Estimates for ideal, clean interfaces

| Formula | Method | Remark | Interfacial work of separation [J m-2] |
|---|---|---|---|
| Ni (001)/WB (110) | estimated r2SCAN+rVV10 | this method has passed no lab check, and failed one on pairs that react | 4.32 |